{"compound": "c-BN (110)/ScSi interface", "method": "ML-DFT-r2SCAN", "interface energy [J/m²]": 2.5}
{"compound": "CdS (0001)/PdGe interface", "method": "ML-DFT-r2SCAN", "interface energy [J/m²]": 0.9}
{"compound": "NbAu2 on 4H-SiC(0001)", "method": "ML-DFT-r2SCAN", "interface energy [J/m²]": 1.8}
{"compound": "ZnO (0001)/Ho interface", "method": "ML-DFT-r2SCAN", "interface energy [J/m²]": -7.1}
{"compound": "NbH2 on Si(001)", "method": "ML-DFT-r2SCAN", "interface energy [J/m²]": 1.1}
{"compound": "Ti2AlC on Ge(110)", "method": "ML-DFT-r2SCAN", "interface energy [J/m²]": -0.2}
{"compound": "CrB on SiGe(110)", "method": "ML-DFT-r2SCAN", "interface energy [J/m²]": 1.7}
{"compound": "NbNi3 on CdZnTe2(001)", "method": "ML-DFT-r2SCAN", "interface energy [J/m²]": 1.1}
{"compound": "AuPb3 on diamond(111)", "method": "ML-DFT-r2SCAN", "interface energy [J/m²]": 3.9}
{"compound": "Lu on ZnO(000-1)", "method": "ML-DFT-r2SCAN", "interface energy [J/m²]": -7.1}
{"compound": "BeTe (001)/Ti3Pt interface", "method": "ML-DFT-r2SCAN", "interface energy [J/m²]": 0.6}
{"compound": "4H-SiC (000-1)/TiPt3 interface", "method": "ML-DFT-r2SCAN", "interface energy [J/m²]": 0.9}
{"compound": "Ni3Ge on ZnSe(110)", "method": "ML-DFT-r2SCAN", "interface energy [J/m²]": 1.4}
{"compound": "AlGaN2 (000-1)/WIr3 interface", "method": "ML-DFT-r2SCAN", "interface energy [J/m²]": 2.3}
{"compound": "H-terminated diamond (110)/V5Si3 interface", "method": "ML-DFT-r2SCAN", "interface energy [J/m²]": 1.7}
{"compound": "Si (111)/La2Ni3 interface", "method": "ML-DFT-r2SCAN", "interface energy [J/m²]": -1.4}
{"compound": "CdTe (001)/Mo interface", "method": "ML-DFT-r2SCAN", "interface energy [J/m²]": 1.5}
{"compound": "EuSi2 on diamond(001)", "method": "ML-DFT-r2SCAN", "interface energy [J/m²]": 3.9}
{"compound": "AlAs (110)/LaC2 interface", "method": "ML-DFT-r2SCAN", "interface energy [J/m²]": -0.1}
{"compound": "ZnS (001)/ReSi interface", "method": "ML-DFT-r2SCAN", "interface energy [J/m²]": 1.7}
{"compound": "InAlAs2 (110)/Cd interface", "method": "ML-DFT-r2SCAN", "interface energy [J/m²]": 0.5}
{"compound": "Be on BAs(001)", "method": "ML-DFT-r2SCAN", "interface energy [J/m²]": 1.7}
{"compound": "InAlP2 (110)/YSn3 interface", "method": "ML-DFT-r2SCAN", "interface energy [J/m²]": 0.1}
{"compound": "HfB2 on InAlP2(110)", "method": "ML-DFT-r2SCAN", "interface energy [J/m²]": 1.7}
{"compound": "InAs (001)/Ti5Ge3 interface", "method": "ML-DFT-r2SCAN", "interface energy [J/m²]": 0.3}
{"compound": "4H-SiC (000-1)/RhTe2 interface", "method": "ML-DFT-r2SCAN", "interface energy [J/m²]": 1.1}
{"compound": "CdTe (110)/BaSi6 interface", "method": "ML-DFT-r2SCAN", "interface energy [J/m²]": -0.6}
{"compound": "ZnSe (001)/HfW2 interface", "method": "ML-DFT-r2SCAN", "interface energy [J/m²]": 0.7}
{"compound": "BAs (001)/Lu interface", "method": "ML-DFT-r2SCAN", "interface energy [J/m²]": -1.6}
{"compound": "Si (001)/Ti5Ge3 interface", "method": "ML-DFT-r2SCAN", "interface energy [J/m²]": 0.7}
{"compound": "Mo2N on GaN(0001)", "method": "ML-DFT-r2SCAN", "interface energy [J/m²]": 1.3}
{"compound": "Si (111)/PdCoO2 interface, with Sn segregated at the interface", "method": "ML-DFT-r2SCAN", "interface energy [J/m²]": -4.1}